Approximate values from a learned model for possibly hypothetical materials

With ML-r2SCAN+rVV10, we obtain for Ba₄Mg₂U₂RuS₁₄ [P1̄] an elastic shear modulus of 26.3 GPa. With ML-DFT (r2SCAN), we obtain for RbSbBrCl₃ (001) [P1̄] a surface formation energy of 0.08 J m⁻². With ML-hybrid DFT (HSE06), we obtain for interstitial H (Hᵢ) in Fr₂Ti₆O₁₃ [C2/m] (remark: further charges may be stable) a (0/1+) level relative to the valence band maximum of 3.80 eV. With ML-r2SCAN+U, we obtain for FeTiO₄ [P2/c] an effective mass (holes) of 2.29 m_0. Calculations on Mg on the Ga site (MgGa) in Ga₄GeO₈ [C2/m] (in the growth that favours it most) with ML-r2SCAN with HSE06 band edges (remark: further charges may be stable) yield a formation energy (EF = Eg/2) of 0.97 eV. Calculations on La₂Nd₅HfTe₂Cl₃O₁₄ [C2/m] with ML-r2SCANh (remark: without LO-TO splitting) yield a top zone-centre optical mode of 780 cm^-1. Calculations on K₄Li₃AlSb₄P₂ [Pnma] with ML-r2SCAN+rVV10 yield a bulk modulus B of 25.3 GPa. With ML-DFT (r2SCAN), we obtain for MoAs₂O₇ [P2₁/c] a predicted electronic band gap of 2.99 eV. Calculations on YMgAgAs₂ [P3m1] with ML-r2SCAN+rVV10 (remark: without LO-TO splitting) yield a top zone-centre optical mode of 268 cm^-1. Calculations on Rb₆HgSe₄ [P6₃mc] with ML-r2SCAN and r2SCAN+rVV10 yield an εs of 7.5. Calculations on CaSiN₂ (102̄) [P2₁/c] with ML-DFT (r2SCAN) yield an ionization potential (IP) of 3.71 eV. Calculations on LaZn₂AsN₄ [I4̄2m] with ML-DFT (r2SCAN) (remark: without LO-TO splitting) yield a top zone-centre optical mode of 739 cm^-1.